Estimates from a network trained on simulations for real and hypothetical materials (not first-principles results).

SrV6Ag5O22 (space group No. 65) by ML-r²SCAN+U -> predicted band gap 0.0 eV
Ba5Ga5Sn (space group No. 187) by ML-PBEsol + SOC -> phonon-limited resistivity at 300 K 90 μΩ cm
Ta(110)/Sc2Si2O7(110) interface by ML-r²SCAN+rVV10 with HSE06 band edges -> electron barrier 1.6 eV
Rb2NaBP2 (space group No. 12) by ML-r²SCAN+rVV10 -> hole mass 2.0 m_e
Dy4MgCdS8 (space group No. 35), (310)-oriented surface by ML-r²SCAN+rVV10 (remark: 4f levels left out) -> ionization energy 5.8 eV
HLa2ScSi2 (space group No. 115), (114)-oriented surface by ML-r²SCAN+rVV10 -> work function 3.2 eV
NbC(100) [Fm-3m]/CrSb(10-10) [P63/mmc] stack by ML-r²SCAN+rVV10 (remark: this method failed a lab check) -> work of separation 1.2 J/m²
Mg6Cr5SiSb6 (space group No. 12) by ML-r2SCAN -> bulk modulus 58 GPa